Surrogate-model predictions

compound  symmetry  case  theory  remark  result
β-Ga2O3  -  molybdenum substituting for gallium next to a chromium interstitial  ML-HSE06  shallow levels aren't counted  ε(+4/+3) measured down from the conduction band edge 2.76 eV
HfO2  -  Ag_int^-1, polar orthorhombic  estimated r2SCAN  -  long-range migration barrier 1.19 eV
rutile GeO2  -  mobile interstitial B in charge state +1  estimated r2SCAN  -  migration enthalpy 1.24 eV
YF3  Pnma  interstitial Ca, q = +2, orthorhombic  ML-predicted r2SCAN  -  energy barrier for diffusion (excluding formation) 1.6 eV
monoclinic ZrO2  -  one I atom in place of a host O atom and O at an interstitial site side by side  estimated HSE06  shallow levels aren't counted  position of the +5/+3 level above the VBM 0.47 eV
α-quartz SiO2  -  single Be atom replacing Si directly beside Cu at an interstitial site  ML-HSE06  -  complex binding energy with E_F at the conduction band's bottom -0.51 eV
bixbyite In2O3  -  nearest-neighbour pair of Re occupying one In site and Zn occupying one In site  ML-estimated HSE06  -  binding energy of the complex formed via Re_In(+2) + Zn_In(-1) → Re_In–Zn_In(+1) 0.98 eV
hafnon, HfSiO4  -  Si vacancy beside Ba on the Hf site  estimated HSE06  -  association energy for Ba_Hf(+1) + v_Si(0) → Ba_Hf–v_Si(+1) 2.72 eV